Learned estimates of DFT results for possibly hypothetical materials (not calculations):

[ML-r2SCAN+rVV10] LaSe5Sn3Tl [R3m], at a temperature of 300 K: lattice thermal conductivity κ_L = 0.62 W m⁻¹ K⁻¹
[ML-r2SCAN+rVV10] NaTbS2 [R-3m], at 300 K: lattice thermal conductivity κ_L = 4.4 W m⁻¹ K⁻¹
[ML-r2SCAN+U] BaCo(SeO3)2 [C2/c], at 300 K: lattice thermal conductivity κ_L = 1.20 W m⁻¹ K⁻¹
[ML-r2SCAN+U] Pb2W3O8 [P63mc], at 300 K: lattice thermal conductivity κ_L = 2.31 W m⁻¹ K⁻¹
[ML-r2SCAN] AlCr3Ge2S8 [R-3m], at a temperature of 300 K: lattice thermal conductivity κ_L = 9.1 W m⁻¹ K⁻¹
[ML-r2SCAN] F4MgZn [P2_1/c], at a temperature of 300 K: lattice thermal conductivity κ_L = 7.2 W m⁻¹ K⁻¹
[ML-r2SCAN+rVV10] Cu2MgSiTe4 [I-42m], at a temperature of 300 K: lattice thermal conductivity κ_L = 6.5 W m⁻¹ K⁻¹
[ML-r2SCAN+rVV10] MnBi2S4 [C2/m], at 300 K: lattice thermal conductivity κ_L = 1.34 W m⁻¹ K⁻¹
[ML-r2SCAN+rVV10] GeS2 [Fdd2], at 300 K: lattice thermal conductivity κ_L = 0.88 W m⁻¹ K⁻¹
[ML-r2SCAN+U] BaF6Ni2 [P-31m], at a temperature of 300 K: lattice thermal conductivity κ_L = 3.21 W m⁻¹ K⁻¹
[ML-r2SCAN+rVV10] SrSnS3 [Pnma], at 300 K: lattice thermal conductivity κ_L = 2.50 W m⁻¹ K⁻¹
[ML-r2SCAN] Hg3OF4 [P213], at 300 K: lattice thermal conductivity κ_L = 0.97 W m⁻¹ K⁻¹
[ML-r2SCAN+U] Li5Al2Fe3Sn5O20 [P-1], at 300 K: lattice thermal conductivity κ_L = 8.3 W m⁻¹ K⁻¹
[ML-r2SCAN+U] BiO6Sn2Sr [R3], at a temperature of 300 K: lattice thermal conductivity κ_L = 2.13 W m⁻¹ K⁻¹
[ML-r2SCAN+rVV10] CdCs2GeTe4 [C2/c], at a temperature of 300 K: lattice thermal conductivity κ_L = 0.37 W m⁻¹ K⁻¹
[ML-r2SCAN+rVV10] RhSe3Si [P-31m], at a temperature of 300 K: lattice thermal conductivity κ_L = 19.0 W m⁻¹ K⁻¹